ML estimates

According to ML-r2SCAN, ordered PbZr₀.₇₅Ti₀.₂₅O₃ in Pm, #6 has an electron effective mass of 1.43 electron masses.

At the ML-r2SCAN+rVV10 level, S3 Se3 Sn5 Sr1 in P2₁, #4 shows an electron effective mass of 0.39 electron masses.

According to ML-r2SCAN+rVV10, C₇H₆FNaO₃Mo₂ in P2₁2₁2₁, #19 has an electron effective mass of 7.4 electron masses.

At the ML-r2SCAN level, Gd2 La10 Nd1 O22 Ru1 Sr2 in C2, #5 shows an electron effective mass of 7.2 electron masses.

At the ML-r2SCAN+U level, FrCoTaO2F4 in C2 shows an electron effective mass of 15.8 electron masses.

According to ML-r2SCAN+rVV10, Cl8 Cu2 Ga2 Se7 in C2/c, #15 has an electron effective mass of 3.6 electron masses.

At the ML-r2SCAN level, Cu1 Hf5 O10 Tm1 in Ibam, #72 shows an electron effective mass of 1.09 electron masses.

At the ML-r2SCAN+rVV10 level, C15H12CdF4O4 in P-1 shows an electron effective mass of 7.0 electron masses.

At the ML-r2SCAN+rVV10 level, Ag1 Cr4 Ga1 S8 in F4̄3m, #216 shows an electron effective mass of 0.35 electron masses.

According to ML-r2SCAN+rVV10, Cl7 P4 Y1 in C2/m, #12 has an electron effective mass of 2.09 electron masses.

At the ML-r2SCAN+rVV10 level, C5 F10 I2 O8 Zn1 in P1̄, #2 shows an electron effective mass of 6.5 electron masses.

At the ML-r2SCAN+rVV10 level, C₃₀H₁₈N₆O₄S₁₂ in P1̄, #2 shows an electron effective mass of 5.6 electron masses.